Estimated by a model fitted to DFT

Calculations on a ZrTe(11$\bar{2}$0)/Si(110) junction with ML-estimated r2SCAN+rVV10 (remark: this method failed a lab check: work of separation) yield a work of separation of 1.8 J/m².
Calculations on a hexagonal La(0001)/BeSe(110) junction with ML-estimated r2SCAN+rVV10 (remark: this method failed a lab check: work of separation) yield a work of separation of 1.3 J/m².
With ML-estimated r2SCAN+rVV10, we obtain for Pm-3m LaZn(100) on P-62m Pt2Ge(11-21) a work of separation of 3.4 J/m².
Calculations on a RuO$_{2}$(101)/TiRu(110) junction with ML-estimated r2SCAN+rVV10 yield a work of separation of 4.6 J/m².
With ML-estimated r2SCAN+rVV10, we obtain for I-4 Ni3P(101) on Immm CsS(010) (remark: this method failed a lab check: work of separation) a work of separation of 1.3 J/m².
Calculations on an AlTi$_{4}$N$_{3}$(0001)/Nb$_{3}$B$_{2}$(100) junction with ML-estimated r2SCAN+rVV10 yield a work of separation of 4.9 J/m².
Calculations on a TaRu(111)/BaH$_{2}$(100) junction with ML-estimated r2SCAN+rVV10 (remark: this method failed a lab check: work of separation) yield a work of separation of 2.5 J/m².
Calculations on Pnna SnWO4(010) on I-42d CuInS2(103) with ML-estimated r2SCAN+rVV10 yield a work of separation of 0.4 J/m².